Estimates, from a fitted model

For each compound: ML-estimated ε_∞; ML-estimated modulus of rigidity [GPa]; ML-estimated coefficient of thermal conductivity [W/(cm K)]
tetragonal BaMo<sub>2</sub>O<sub>7</sub> [I4<sub>1</sub>/amd, no. 141]: 3.7 20 0.021
ZnCd<sub>2</sub>Hg<sub>2</sub>Se<sub>5</sub>: 8 18 0.009
Cs<sub>0.95</sub>Rb<sub>0.05</sub>O<sub>1.87</sub>: 2.7 6.1 0.009
Yb<sub>6</sub>V<sub>2</sub>Hg<sub>3</sub>MoO<sub>20</sub>: 4.3 49 0.017
Zn0.7Fe0.3S: 5.7 29 0.039
Ba3Ge2B6O14.4S1.6: 3.1 38 0.023
MnNb2Pb3O9: 6.0 53 0.013
Mn<sub>2</sub>Ru<sub>3</sub>Se<sub>8</sub>: 15 45 0.027
CsFe(MoS<sub>4</sub>)<sub>2</sub>: 6.1 12 0.019
Fe<sub>0.04</sub>Co<sub>0.96</sub>O: 5.3 65 0.09
Bi<sub>0.1</sub>MnSb<sub>1.9</sub>Te<sub>4</sub>: 30 17 0.011
Bi0.41Y0.59VO4 [I41/amd]: 4.6 42 0.032
Sn<sub>0.6</sub>Ge<sub>0.4</sub>Se<sub>2</sub>: 7.6 14 0.017
ZrSeO: 7.5 52 0.049
Br<sub>6</sub>Cs<sub>3</sub>Pr: 2.8 6.0 0.0046
Sb<sub>2</sub>Sn<sub>2</sub>Te<sub>4</sub>Se: 37 18 0.0048
GaO: 3.9 38 0.20
In<sub>0.32</sub>Ga<sub>0.68</sub>N: 5.5 90 0.32
BrCl5: 3.7 4.1 0.010
FeAgS<sub>2</sub>O<sub>8</sub>: 3.4 30 0.024
orthorhombic TbGaO<sub>3</sub> [Pnma, no. 62]: 4.0 90 0.057
Cs3SmMo3O12: 3.1 16 0.012
Gd<sub>2</sub>In<sub>3</sub>N<sub>5</sub>: 7.1 66 0.11
Sb<sub>3</sub>H<sub>5</sub>O<sub>10</sub>: 3.2 45 0.051
MnBi<sub>0.03</sub>Sb<sub>1.97</sub>Te<sub>4</sub>: 30 17 0.012
KYSe<sub>2</sub>: 4.9 25 0.032
Cs3Tb4F15: 2.2 24 0.018
MgSiSb<sub>2</sub>: 10 22 0.10
LaCaFeO<sub>4</sub>: 4.8 65 0.038
cubic C<sub>0.41</sub>N<sub>1.59</sub> [Pa-3, no. 205]: 3.1 6.9 0.064
MgRh<sub>2</sub>Se<sub>4</sub>: 10 27 0.038
Tb2Si2Te7: 9 16 0.009